Approximate values from a learned model for real and hypothetical materials:

ML-r2SCAN+rVV10 with HSE06 band edges gives FePt(001) [P4/mmm] on top of RbLaO2(10-14) [R-3m] (remark: this method failed a lab check) an n-type Schottky barrier of 1.46 eV.

ML-r2SCAN+rVV10 gives monolayer PbI2 on ZrC(100) a work of separation without relaxation of 0.30 J/m^2.

ML-PBEsol+U predicts that monoclinic PbBi5Li9O14 (space group #9) (remark: without LO-TO splitting) has a highest phonon wavenumber at q = 0 (without LO–TO splitting) of 648 cm^-1.

an ML model of a dielectric-dependent hybrid+SOC predicts that the La0.5Bi0.5Sc0.75In0.25O3/SrSnO3 heterojunction on KNbO3(001) (remark: this method failed a lab check) has a CBO (second layer relative to the first layer) of -0.94 eV.

ML-HSE06 hybrid DFT predicts that cubic ordered LaSb0.75P0.25 (space group #215) has a predicted band-gap energy of 0.06 eV.

ML-r2SCAN meta-GGA predicts that cubic MnLi2GeSbTe5 (space group #216) has a predicted band-gap energy of 0.00 eV.

ML-r2SCAN+rVV10 predicts that cubic BiGa4Te12As15 (space group #217) has a shear modulus G of 15.0 GPa.

ML-r2SCAN+U+rVV10 gives Li3Tl3SnPb2Br12 (space group I-4) a hole effective mass of 1.59 m₀.

ML-r2SCAN with HSE06 band edges predicts that the Va_{O} defect in monoclinic ordered Na0.25Li0.75SmC2O6 (space group #5) (optimal growth conditions for forming the defect) (remark: further charges may be stable) has a defect formation energy E^f for a mid-gap Fermi level of 2.20 eV.

an ML model of a dielectric-dependent hybrid+SOC gives β-Al0.5In0.5GaO3/β-Al1.25In0.5Ga0.25O3 on β-Al0.75In0.5Ga0.75O3(001) (remark: this method failed a lab check) a CBO (second layer relative to the first layer) of 0.44 eV.

ML-r2SCAN meta-GGA gives cubic Pm2O3 (space group #206) an electron effective mass m* of 0.56 m₀.

an ML model of a dielectric-dependent hybrid+SOC gives the SrSnxTi1−xO3 (x = 0.75)/KTaO3 heterojunction on KTaO3(001) (remark: this method failed a lab check) a CBO (second layer relative to the first layer) of -1.31 eV.

ML-G0W0 with spin-orbit coupling gives tetragonal Ga2GeS (space group #115) a predicted band-gap energy of 0.99 eV.

ML-r2SCAN+rVV10 with HSE06 band edges predicts that the YCrO3(110) [Pnma]/GeO2(10-11) [P3_121] heterojunction has a VBO (film relative to the substrate) of 2.46 eV.

an ML model of a learned potential gives glassy arsenic-antimony-tellurium (27 at.% As, 13 at.% Sb and 60 at.% Te) a mass per unit volume of 5.69 g/cm^3.

ML-r2SCAN meta-GGA predicts that glassy germanium-arsenic-selenium (25 at.% Ge, 4 at.% As and 71 at.% Se) (remark: a learned potential made the glass) has an ε(0) of 7.9.

ML-r2SCAN meta-GGA gives tetragonal TiAg4S4 (space group #121) a hole effective mass of 1.38 m₀.

ML-r2SCAN meta-GGA predicts that orthorhombic HfW (space group #65) has a predicted band-gap energy of 0.00 eV.

ML-r2SCAN with HSE06 band edges gives Rb vacancy in Rb2CdCoS4 (space group Pmn21) (remark: further charges may be stable) a (0/-1) thermodynamic transition level above the valence band edge of 0.65 eV.

ML-HSE06+SOC gives the InxGa1−xAs (x = 0.3125)/Al0.125Ga0.875As0.5625P0.4375 heterojunction on GaAs(001) (remark: this method failed a lab check) a CBO (second layer relative to the first layer) of 0.57 eV.

ML-r2SCAN+rVV10 gives VH2(111) [Fm-3m] on a BaTiO3(010) [Amm2] substrate (remark: this method failed a lab check) a work of separation W_sep of 0.94 J/m^2.

ML-r2SCAN+rVV10 with HSE06 band edges predicts that R-3m NaScO2(10-14) on I-42d AgGaS2(101), fit 2 has a VBO (film relative to the substrate) of -1.32 eV.

ML-r2SCAN meta-GGA predicts that the HfB2/ZnS(001) interface has an interfacial energy per unit area (γ_int) of 0.90 J/m^2.

ML-r2SCAN meta-GGA gives orthorhombic Ni5Zn2MnSc6Gd (space group #25) a shear modulus G of 34.0 GPa.